Crystal; Symmetry; Method; Predicted band gap [eV]
GaInAg₂S₄; I4̄2m; ML-r2SCAN; 0.87
Ba3Sc2S5Te; F222; ML-r2SCAN; 1.49
Fr8RbYZr3Sb8; C2; ML-r2SCAN; 1.07
ZnTi4N2S; P-6m2; ML-PBEsol; 0.00